Machine-learning estimates, not calculations

* trigonal CaMg2Bi2(10-11) covered by tetragonal TaO2(100): ML-estimated r²SCAN+rVV10 (remark: this method failed a lab check: work of separation) work of separation 0.63 J/m²
* Pm-3m BaNbO3(110) on R-3 Pd20Te7(01-12): ML-estimated r²SCAN+rVV10 work of separation 1.45 J/m²